# Neural-network predictions for known or invented materials (not simulated directly)

formula	space group	system	functional	remark	result
Fe$_2$GaMoO$_6$	P1, No. 1	-	ML-r2SCAN+U and HSE06	-	largest shear d 14.1 pC/N
SrCaBeP$_2$	Cmc2$_1$, No. 36	substitutional lithium on the calcium site (Li$_{Ca}$)	ML-HSE06	further charges may be stable	transition level below conduction band (0/-1) 1.12 eV
Ba$_2$AlFeRh$_2$Au$_6$	Cmcm, No. 63	-	ML-r²SCAN	-	Debye temperature 186 K
cubic CsBr(100) on a cubic SrTiO$_3$(100) substrate	-	-	ML-r2SCAN+rVV10	-	shortest distance across 2.75 Å
La$_4$Au$_9$Sc$_{13}$	P$\bar{6}$m2, No. 187	-	ML-r²SCAN	-	rms Fermi velocity 1.91 ×10⁵ m/s
Ba$_2$Zn$_2$GeSO$_4$	R3m, No. 160	-	ML-r²SCAN	-	elastic constant (C11) 118 GPa
SrPdZnGa$_2$	I$\bar{4}$m2, No. 119	-	ML-r²SCAN	-	density 6.49 g/cm³
La$_2$Hg$_4$ZnSn$_3$	P$\bar{4}$m2, No. 115	-	ML-r²SCAN	-	estimated band gap with spin-orbit coupling 0.00 eV
YZr$_2$Co$_3$Sb$_2$Te	P3m1, No. 156	-	ML-r²SCAN	-	electron density of states mass 3.5 m_e
Zr$_2$Y$_3$Ga	P6$_3$/mmc, No. 194	-	ML-r²SCAN	-	states at the Fermi level 0.79 per eV per atom
SrSn$_4$Te$_5$MoS$_3$	P$\bar{1}$, No. 2	-	ML-r2SCAN shifted to the HSE06 gap with spin–orbit coupling	-	refractive index at 589 nm 3.65
CaLaAgSe$_2$S	P1, No. 1	-	ML-r²SCAN	-	largest longitudinal e 0.38 C/m²
YAlTeO$_6$	P$\bar{3}$1c, No. 163	-	ML-r²SCAN	-	gap slope with pressure 41 meV/GPa
LaRhF$_6$	Fm$\bar{3}$m, No. 225	-	ML-r²SCAN	-	hydrostatic bulk modulus 89 GPa
AlTh$_2$N$_3$I$_2$	R3m, No. 160	-	ML-r2SCAN+rVV10	-	volume 22.4 Å³ per atom
Ba2SeF2	I4/mmm	at 300 K	ML-r2SCAN+rVV10	-	isochoric heat capacity 1.61 MJ/(m³ K)
amorphous B40Si27Na18Ge15 oxide	-	-	ML-r2SCAN with HSE06's shift	a learned potential made the glass; this method failed a lab check	refractive index at 633 nm 1.504
Ca$_2$CrO$_3$I	P4/nmm, No. 129	-	ML-r2SCAN+U+rVV10 shifted to the HSE06 gap	-	estimated onset above band gap 0.348 eV
Na$_2$CaFeF$_7$	Imma, No. 74	-	ML-r2SCAN+U	-	vibrational free energy (600 K) -101 meV/atom
Co$_2$AlGaO$_6$	C2/c, No. 15	-	ML-r²SCAN	-	mean phonon frequency 439 cm-1
NaTa$_3$Te$_4$O$_{16}$	P2$_1$/m, No. 11	-	ML-r²SCAN	-	electron density of states mass 2.39 m_e
non-crystalline Hf-Al-La-O-N (cation ratio Hf:Al:La = 57:27:16, N/(N+O) = 0.29)	-	-	ML-r2SCAN+rVV10	a learned potential made the glass	mean bond length 2.143 Å
Rb$_5$Cd$_2$Tl$_{11}$	Amm2, No. 38	-	ML-r²SCAN	-	estimated band gap with spin-orbit coupling 0.01 eV
Hf$_6$Pd$_7$Ga$_{16}$	Fm$\bar{3}$m, No. 225	-	ML-r²SCAN	-	resistivity times mean free path 31.5 ×10⁻¹⁶ Ω m²
low-temperature LaIr$_2$Si$_2$	-	-	ML-r²SCAN	-	colour CIELAB (L*) 71.9
wurtz-stannite Ag$_2$CdSiS$_4$	-	-	ML-r2SCAN+rVV10	-	distance to the next conduction band 0.96 eV
Y2RhPtAl4	Amm2	-	ML-r²SCAN	-	elastic constant (C12) 100 GPa
CsRbAuP	P2$_1$/m, No. 11	-	ML-HSE06	-	refractive index 2.43
Sc$_2$ZrO$_5$	C2/m, No. 12	-	ML-r²SCAN	-	Poisson ratio 0.334
Hf$_4$CeN$_4$	I4/m, No. 87	-	ML-r²SCAN	-	elastic constant (C33) 404 GPa
CdCrO4	P212121	at 300 K	ML-r²SCAN	-	lattice thermal diffusivity 0.63 mm²/s
Sr2MgP2	Ibam	-	ML-r2SCAN+rVV10 shifted to the HSE06 gap	-	birefringence at long wavelengths 0.083